A fitted model's guesses for real and hypothetical materials (not simulated directly):

We ran ML-r2SCAN+rVV10 on Cs<sub>5</sub>Cd<sub>2</sub>SiBiO<sub>8</sub> (P-1, #2) and found that its shear modulus is 12 GPa.